Machine-learning estimates, not calculations

ML-predicted r2SCAN+rVV10 predicts that Fm-3m HfN(100) on R-3 ZnPtF6(12-32) (remark: this method failed a lab check: work of separation) has a work of separation per unit area of 4.11 J/m2.
ML-predicted r2SCAN+rVV10 predicts that orthorhombic Ir₃Si₄(100) on orthorhombic SrH₂(100) (remark: this method failed a lab check: work of separation) has a work of separation per unit area of 1.76 J/m2.